# Machine-learning estimates for possibly hypothetical materials (not first-principles results)

Calculations on interstitial C in Ag2SnTe2Se in Cmc21 with an ML model of the study of a defect (r2SCAN+rVV10, against HSE06's band edges) (remark: further charges may be stable) yield a defect formation energy for a midgap Fermi level, minimized over the allowed atomic chemical potentials of 3.69 eV.
With ML-HSE06, on the structure from r2SCAN, we obtain for orthorhombic neodymium tantalum oxide (Nd<sub>3</sub>TaO<sub>7</sub>) in Cmcm an ε<sub>∞</sub> of 4.18.